At the ML-r2SCAN meta-GGA level, Al2O3 covered by Y3Al, with 4.5 interfacial O atoms per nm² (remark: a learned potential made the glass; this method failed a lab check) shows an effective work function of 3.25 eV.
At the ML-HSE06 hybrid DFT level, EuO18Pu2U6 in Fddd shows an estimated VBM–CBM gap of 0.04 eV.
At the ML-r²SCAN+rVV10 level, monolayer ZrSe2 on TiTe2 shows an unrelaxed work of adhesion of 0.27 J m⁻².
According to ML-r2SCAN meta-GGA, BeGa2Te4 in I-4 has a bulk modulus of 37.2 GPa.
According to ML-r2SCAN meta-GGA, Al3Ge2Tm2(001) in C2/m has a work function φ of 4.07 eV.
At the ML-r²SCAN+rVV10 level, amorphous Sb78Zr22 oxynitride with 26% N (remark: a learned potential made the glass) shows an E-modulus of 70 GPa.
According to ML-r²SCAN+rVV10, amorphous Zr65La19Bi16 oxide (remark: a learned potential made the glass) has a mass density of 6.20 g/cm^3.
According to ML-r2SCAN meta-GGA, amorphous Ta19.5Zr10.5O69.9 (remark: a learned potential made the glass) has an εs of 20.3.
At the ML-r2SCAN meta-GGA level, crystalline NbTc on amorphous HfO2 (remark: a learned potential made the glass; this method failed a lab check) shows an effective work function of 3.98 eV.
According to ML-r2SCAN meta-GGA, Hf3Sc4Se4Zr in Cmcm has a bulk modulus of 101 GPa.
At the ML-r2SCAN meta-GGA level, ZrO2 covered by crystalline MoWC2, with 4.5 interfacial O atoms per nm² (remark: a learned potential made the glass; this method failed a lab check) shows an effective work function of 4.28 eV.
At the ML-RPBE level, Bi5Pt2Sr(110) in Immm shows a RPBE-calculated adsorption energy E_ads for OH of -0.24 eV.
According to ML-r²SCAN+rVV10, an AgMg(110) coating on wurtzite-type AlN(10−10) (remark: this method failed a lab check) has a reversible work per unit area to separate the interface into two free surfaces of 1.75 J m⁻².
According to ML-r2SCAN meta-GGA, the (310) surface of Sr3Sn4Ga2Sb6 in C2/c has a work function φ of 3.94 eV.
At the ML-r²SCAN+rVV10, averaged at 300 K level, BeFHSe in Pnma shows an average effective mass of holes of 0.81 m₀.
According to an ML model of a learned potential, amorphous Si79Al12Ti9 oxynitride with 39% N has a mass density of 2.73 g/cm^3.
According to ML-r²SCAN+rVV10, P4/nmm PaAs2(001)/C2/m AlNbO4(110) (remark: this method failed a lab check) has a work per unit area to separate the interface into two free surfaces of 0.70 J m⁻².
At the ML-r2SCAN meta-GGA level, Ti5Al11In4 in I4/m shows a modulus of rigidity of 71 GPa.
According to ML-r2SCAN meta-GGA, H5Li2RbSr in Immm has an estimated VBM–CBM gap of 3.26 eV.
According to ML-r²SCAN with HSE06 band edges, Cr on Al's site in Sc3AlP4 in I-42m (in the growth that favours it most) (remark: further charges may be stable) has a formation energy for EF in the middle of the band gap of 1.14 eV.
At the ML-HSE06 hybrid DFT level, Mn on Cd's site in Cd4MnTe5 in I-4 (remark: further charges may be stable) shows a (+/0) donor level above the valence band of 0.01 eV.
According to ML-r2SCAN meta-GGA, NiPd6Sn in P63/mmc has an estimated VBM–CBM gap of 0.00 eV.
At the ML-r²SCAN with HSE06 band edges level, the PtSn4/c-BN(001) metal-semiconductor junction (remark: this method failed a lab check) shows an n-type Schottky barrier height of 3.26 eV.
At the ML-HSE06 hybrid DFT level, Be17K2O18 in P-4m2 shows an estimated VBM–CBM gap of 6.57 eV.